A fitted model's guesses.

| Crystal | Space group | Method | Predicted lowest direct energy gap with spin–orbit effects [eV] |
|---|---|---|---|
| KBa2RhH8 | P-3m1, no. 164 | ML-HSE | 3.3 |
| In3BiSe6 | P21/m, no. 11 | ML-HSE | 1.2 |